# Predictions of a model fitted to DFT for known or invented materials

formula	symmetry	functional	result
CrPd9In2	P4/mmm	ML-r²SCAN	spin polarisation at the Fermi level 13 %
C18H46Cl2N2O2Si2	P-1	ML-r2SCAN+rVV10	Debye temperature TD 341 K
Be4ZnS5	R3m	ML-r²SCAN	electron mass m* in the basal (ab) plane 0.4 m_e
RbLaMo2O8	Pbcn	ML-r2SCAN shifted to the HSE06 gap	birefringence in the long-wavelength limit 0.026